Estimated by a model fitted to DFT

With ML-estimated r2SCAN+rVV10, we obtain for YbHg (110) (Pm-3m) on TaB2 (0001) (P6/mmm) a work of separation of 2.77 J m⁻².